Learned estimates of DFT results for known or invented materials:

crystal	space group	case	method	remark	result
a-Te–S (26 at.% Te and 74 at.% S)	-	-	ML-r2SCAN with HSE06's shift	a learned potential made the glass; this method failed a lab check	predicted Tauc gap 1.3 eV
Na2ZnSn5	Pbcn	-	ML-r2SCAN	-	predicted band gap 0.0 eV
P-43m Cu3TaTe4(100) on a F-43m BAs(110) substrate, fit 2	-	-	ML-r2SCAN+rVV10	this method failed a lab check	work of separation 0.5 J/m²
NbVW14	Cmmm	(010) surface	ML-r2SCAN+rVV10	-	work function 4.9 eV
Sr(111)/BaO-terminated BaSnO3(001)	-	-	ML-r2SCAN+rVV10	this method failed a lab check	work of separation 0.9 J/m²
Cu5CaTi4Ta4O24	No. 16	-	ML-r2SCAN+U	-	predicted band gap 1.9 eV
a-Ta–Sb–Te–Se (13 at.% Ta, 56 at.% Sb, 9 at.% Te and 22 at.% Se)	-	-	ML-r2SCAN with HSE06's shift	a learned potential made the glass; this method failed a lab check	predicted Tauc gap 0.6 eV
AgCuBeSiS4	No. 82	-	ML-r2SCAN	-	mean linear thermal expansion at 300 K 9 ppm/K
TcSeS	No. 2	temperature: 300	ML-r2SCAN+rVV10	-	mean lattice thermal conductivity with one isotope of each element at 300 K by the Boltzmann equation in r2SCAN 27 W/(m K)
Ti-Nb-Ru compound Ti6NbRu5	No. 71	-	ML-r2SCAN	-	energy of formation -0.7 eV per atom
MgxZn1−xO (x = 0.0625)/AlxGa1−xN (x = 0.5) interface, strained to GaN (0001)	-	-	ML-HSE06+SOC	this method failed a lab check	electron barrier from the first layer into the second 0.9 eV
Ca2GeO4	No. 95	interchange of one Ge atom and one Ca atom, charge: 0	ML-r2SCAN	-	energy to exchange two nearby atoms 3.6 eV
thallium palladium gallium fluoride (TlPdGaF6)	No. 149	-	ML-r2SCAN	-	mean electron mass 27 electron masses
a-Si–As–Te–S (22 at.% Si, 13 at.% As, 45 at.% Te and 20 at.% S)	-	-	ML-r2SCAN	a learned potential made the glass	static dielectric constant 11
lanthanum copper silicide (LaCu3Si2)	No. 12	(20-1)-oriented surface	ML-r2SCAN	-	work function 3.6 eV
Ce2NiSiI2	P3m1	-	ML-r2SCAN+rVV10	-	energy of formation -1.2 eV per atom
potassium erbium vanadium oxide (K3ErV2O8)	No. 14	-	ML-HSE06	-	electronic permittivity 3.0
Ta7NbB8O32	No. 10	temperature: 300	ML-r2SCAN	-	mean lattice thermal conductivity with one isotope of each element at 300 K by the Boltzmann equation in r2SCAN 18 W/(m K)
AgGeNbO5	No. 8	-	ML-r2SCAN	-	energy of formation -1.9 eV per atom
thallium calcium mercury fluoride (Tl2CaHgF6)	No. 2	-	ML-r2SCAN	-	mean electron mass 1.0 electron masses
HgxCd1−xS (x = 0.375)/Hg0.4375Zn0.5Mg0.0625Se0.8125Te0.1875 interface, strained to AlAs0.875Sb0.125 (001)	-	-	ML-HSE06+SOC	this method failed a lab check	hole barrier from the first layer into the second -0.8 eV
amorphous Si84B16 oxynitride with 19% N	-	-	ML-r2SCAN	a learned potential made the glass	static dielectric constant 4.3
CoNi23Nb12Ge12	C2/m	-	ML-r2SCAN+rVV10	-	predicted band gap 0.0 eV
a-Hf-Al-Sc-O-N (cation ratio Hf:Al:Sc = 88:9:3, N/(N+O) = 0.25)	-	-	ML-r2SCAN with HSE06's shift	a learned potential made the glass; this method failed a lab check	predicted Tauc gap 3.8 eV